Properties predicted by machine learning for real and hypothetical materials (not simulated directly):

crystal & theory & remark & result \\
\hline
non-crystalline Ge$_{25}$Sb$_{11}$Se$_{37}$Te$_{27}$ & ML-r2SCAN with HSE06's shift & a learned potential made the glass; this method failed a lab check & estimated Tauc bandgap E$_g$ 0.98 eV \\
PbHf$_x$Sn$_{1-x}$O$_3$ (x = 0.75)/KNbO$_3$ heterojunction, coherently strained to (001)-oriented PbHf$_{0.75}$Sn$_{0.25}$O$_3$ & an ML model of a dielectric-dependent hybrid + SOC & this method failed a lab check & conduction band offset ΔE$_c$ (positive if lower in PbHf$_{0.75}$Sn$_{0.25}$O$_3$) -1.36 eV \\